| Formula | Space group | Case | Theory | Remark | Result |
|---|---|---|---|---|---|
| hexagonal Mg1 O13 Sn3 Zr3 | P6_3, No. 173 | H interstitial | an ML model of the study of a defect (r2SCAN, against HSE06's band edges, with one trapped carrier's self-interaction removed) | further charges may be stable | E_f(defect) at EF = (EV + EC)/2 for the most favorable chemical potentials -0.1 eV |
| triclinic Hf2 O9 Pd1 Tb2 | P-1, No. 2 | substitutional Cl impurity at the O site | ML-r2SCAN with HSE06 band edges | further charges may be stable; 4f levels left out | (0/-) level relative to the valence band maximum 2.6 eV |
| ReSi on 4H-SiC(000-1) | - | - | ML-r2SCAN with HSE06 band edges | this method failed a lab check | barrier height ΦBn 1.6 eV |
| orthorhombic Cu5 Mg1 Sc6 | Cmmm, No. 65 | - | ML-r2SCAN | - | plasma energy 3.9 eV |